These notes report only estimates from a machine-learned model of what the named methods would give, not calculations or measurements. Some random noise has been added.

The neutral-pair binding energy for substitutional Zr on the Sn site in the first coordination shell of N substituting for O in SnO, according to ML-predicted HSE06, is 0.6 eV.
Applied to the Na interstitial at the interface that Si(001) forms with Ti (remark: an idealized interface), ML-predicted r2SCAN gives the segregation energy per dopant atom as -2.9 eV.
Applied to the LaGe/Si(001) heterointerface hosting one Pt atom in an interstitial position (remark: an idealized interface), ML-predicted r2SCAN gives the segregation energy per atom (most stable interface position minus a position inside the semiconductor) as about -2.14 eV.
The value we adopt for the ML-predicted r2SCAN interface segregation energy (referenced to the dopant inside the semiconductor, negative if the best interface site attracts it) of the Au/Ge(110) heterointerface hosting a substitutional In atom (remark: an idealized interface) is about -1.2 eV.
Checked the ML-predicted r2SCAN+rVV10 interfacial work of separation for an interface holding 13.1 atoms/nm² of Cl between In(101) and ScB2(10-11) (aluminium diboride structure) (remark: this method has passed no lab check, and failed one on pairs that react) and got about 1.4 J/m2.
In this work, the neutral complex binding energy for substitutional H on the O site and one Nb atom in place of a host N atom side by side in orthorhombic Si2N2O at the ML-predicted HSE06 level is about 0.8 eV.
The relaxed separation energy per unit area that ML-predicted r2SCAN assigns to the Ca(111)/aluminium diboride-type ScB2(10-11) boundary decorated with an amount of Cl equivalent to 1 ML (remark: not checked against measurements) is about 1.00 J/m2.
